A fitted model's guesses for known or invented materials

ML-r2SCAN+rVV10 run on Al2O3 (01-12) (R-3c) covered by Ba2ZrO4 (110) (I4/mmm), coincidence cell 2 (remark: this method failed a lab check) finished: work of separation = 1.60 J m-2
ML-r2SCAN+rVV10 run on Ag2SiS3 (001) (P2_1/c) covered by AgI (100) (F-43m) (remark: this method failed a lab check) finished: work of separation = 0.44 J m-2
ML-r2SCAN+rVV10 run on P63/mmc TlInS2(0001) on P41212 TeO2(101) (remark: this method failed a lab check) finished: work of separation = 0.26 J m-2
ML-r2SCAN+rVV10 run on NaInS2 (10-14) (R-3m) covered by NbN (100) (Fm-3m) (remark: this method failed a lab check) finished: work of separation = 0.95 J m-2
ML-r2SCAN+rVV10 run on PdTe (10-10) (P6_3/mmc) covered by ZrN (100) (Fm-3m) (remark: this method failed a lab check) finished: work of separation = 1.61 J m-2
ML-r2SCAN+rVV10 run on HfTe3 (001) (P2_1/m) covered by TiAl (110) (P4/mmm) (remark: this method failed a lab check) finished: work of separation = 1.37 J m-2
ML-r2SCAN+rVV10 run on SrBe2N2 (0001) (P-3m1) covered by K2SnCl6 (110) (Fm-3m) (remark: this method failed a lab check) finished: work of separation = 0.47 J m-2
ML-r2SCAN+rVV10 run on RbTmO2 (10-14) (R-3m) covered by In2O3 (100) (Ia-3) (remark: this method failed a lab check) finished: work of separation = 1.49 J m-2
ML-r2SCAN+rVV10 run on Zr2InN (0001) (P6_3/mmc) covered by BN (0001) (P6_3/mmc) (remark: this method failed a lab check) finished: work of separation = 1.03 J m-2
ML-r2SCAN+rVV10 run on Fm-3m Rh(100) on Cmc21 Ag2GeS3(110) (remark: this method failed a lab check) finished: work of separation = 2.76 J m-2
ML-r2SCAN+rVV10 run on Zr3GeO8 (001) (I-42m) covered by Th2N2Te (102) (I4/mmm) (remark: this method failed a lab check) finished: work of separation = 1.35 J m-2
ML-r2SCAN+rVV10 run on BP (110) (F-43m) covered by Ta2N (10-10) (P-31m) (remark: this method failed a lab check) finished: work of separation = 3.19 J m-2